Task: estimate the ML-r²SCAN+U result for NiTi11O24 (C2/m).
Answer: effective mass of electrons 3.4 m_0

Task: estimate the ML-r²SCAN result for lutetium oxysulphide (Lu2O2S) (No. 139).
Answer: effective mass of electrons 0.77 m_0

Q: What does ML-r²SCAN give for Mg2(AsO4)Cl (P21/m)?
A: The effective mass of electrons is 0.46 m_0.

Task: estimate the ML-r²SCAN+rVV10 result for MnP2Se6 (No. 146).
Answer: effective mass of electrons 1.73 m_0